monoclinic Al4MgO7 (space group C2/c, no. 15) was studied in ML-HSE, where its ε_inf equals 2.59.

Within ML-r²SCAN, the (0001) surface plane of trigonal PdMgTeO6 (space group P312, no. 149) is found to have a surface energy γ of 0.82 J/m².

Within ML-r2SCAN with HSE06 band edges, 6H-SiC(0001) with a BeCu overlayer (remark: this method failed a lab check) is found to have an n-type Schottky barrier height of 1.10 eV.

Within ML-r²SCAN, rhombohedral Rh3Sc4 (space group R-3m, no. 166) is found to have an elastic shear modulus of 45.9 GPa.

Within ML-RPBE, the (11-20) surface plane of hexagonal YbYO3 (space group P6_3cm, no. 185) is found to have a DFT (RPBE) adsorption energy for H* of -0.24 eV.

Within ML-r2SCAN+rVV10, a neutral vacant Ag site (VAg) in orthorhombic GaCdAgTe3 (space group C222_1, no. 20) (at the Ag-rich extreme) is found to have a defect formation energy of 0.48 eV.

Within ML-r²SCAN, Sc2Zn5In (space group Imm2) is found to have a bare plasma frequency ω_pl of 4.28 eV.

c-BN(110) with a VCoSi overlayer was studied in ML-r2SCAN with HSE06 band edges (remark: this method failed a lab check), where its n-type Schottky barrier height equals 3.02 eV.

monoclinic TaTlCl6 (space group C2/c, no. 15) was studied in ML-r2SCAN+rVV10, where its estimated electronic band gap equals 2.89 eV.

the NaTaO3(010)–TiAl(101) interface was studied in ML-r2SCAN+rVV10 (remark: this method failed a lab check), where its ideal work of separation (W_sep) equals 0.89 J/m².

Copper dissolved at low concentration in cubic W (tungsten) (space group Im-3m, no. 229) was studied in ML-r²SCAN, where its impurity solution energy relative to its pure element equals 1.63 eV.

amorphous Si58W33Nb9 oxide was studied in ML-r2SCAN with HSE06's shift (remark: a learned potential made the glass; this method failed a lab check), where its estimated Tauc gap equals 4.37 eV.